Approximate values from a learned model for materials that may not exist (not simulated directly):

With ML-r²SCAN+rVV10, we obtain for FrI₂F in P4/mmm, no. 123 an estimated band gap of 1.40 eV. With ML-r2SCAN, we obtain for GdScGe in P4/nmm, no. 129 an estimated band gap of 0.00 eV. Calculations on Ru₅Co₆Pd in Cmmm, no. 65 with ML-r2SCAN yield an estimated band gap of 0.00 eV. Calculations on La₇HgBr₁₂ in R-3, no. 148 with ML-r²SCAN+rVV10 yield an estimated band gap of 0.00 eV.